Properties predicted by machine learning for possibly hypothetical materials (not simulated directly)

With ML-r2SCAN meta-GGA, we obtain for the neutral Va(Ni) defect in monoclinic RuNiSb₄ in P2/m (Ni-rich) a total magnetic moment change ΔM of 0.01 μB.
Calculations on the neutral Va(Ca) defect in rhombohedral Ni₉Mg₂Ca in R3̄m (Ca-rich) with ML-r2SCAN meta-GGA yield a total magnetic moment change ΔM of 1.88 μB.
With ML-r²SCAN+rVV10, we obtain for the neutral Va(Ge) defect in monoclinic Ba₂GeSe₄ in P2₁/m (Ge-rich) a total magnetic moment change ΔM of -0.01 μB.
Calculations on the neutral Va(I) defect in orthorhombic Mn₂AlO₄I in Pna2₁ (I-rich) with ML-r²SCAN+U yield a total magnetic moment change ΔM of 1.14 μB.
Calculations on a neutral O vacancy in Rh2Zr2O7 in Fd-3m (O-rich) with ML-r2SCAN meta-GGA yield a total magnetic moment change ΔM of 0.02 μB.
Calculations on the neutral Va(Pd) defect in orthorhombic AuPdRhHf in Pmmm (Pd-rich) with ML-r2SCAN meta-GGA yield a total magnetic moment change ΔM of 0.00 μB.
With ML-r2SCAN meta-GGA, we obtain for the neutral Va(Zn) defect in tetragonal Mg₂Zn₈SiAg₄Au in P4/nmm (Zn-rich) a total magnetic moment change ΔM of 0.00 μB.
Calculations on the neutral Va(Mo) defect in trigonal PtMoNi₃Nb₇ in P3̄m1 (Mo-rich) with ML-r2SCAN meta-GGA yield a total magnetic moment change ΔM of -0.01 μB.
With ML-r2SCAN meta-GGA, we obtain for the neutral Va(Sn) defect in kesterite SnCdAg₂S₄ (Sn-rich) a total magnetic moment change ΔM of 0.00 μB.
Calculations on a neutral Si vacancy in Cu2SiO4 in Fddd (Si-rich) with ML-r²SCAN+U yield a total magnetic moment change ΔM of 0.15 μB.
With ML-r2SCAN meta-GGA, we obtain for the neutral Va(Ca) defect in monoclinic Ag₂Ca₃P₂I₆F₁₂ in P2₁ (Ca-rich) a total magnetic moment change ΔM of 0.64 μB.
With ML-r2SCAN meta-GGA, we obtain for a neutral Zr vacancy in Zr2GaN in P63/mmc (Zr-rich) a total magnetic moment change ΔM of 0.00 μB.
Calculations on the neutral Va(Pb) defect in monoclinic C₁₀H₁₄Cl₄PbN₄ in C2/c (Pb-rich) with ML-r²SCAN+rVV10 yield a total magnetic moment change ΔM of 0.00 μB.
Calculations on the neutral Va(P) defect in orthorhombic RhV₃P₃ in Cmcm (P-rich) with ML-r2SCAN meta-GGA yield a total magnetic moment change ΔM of 0.34 μB.
Calculations on the neutral Va(V) defect in rhombohedral V₂Sr₃O₆ in R3̄c (V-rich) with ML-r²SCAN+U yield a total magnetic moment change ΔM of 0.91 μB.
With ML-r2SCAN meta-GGA, we obtain for the neutral Va(In) defect in tetragonal InPtCu₂Mg₂Sc₂ in P4̄m2 (In-rich) a total magnetic moment change ΔM of 0.00 μB.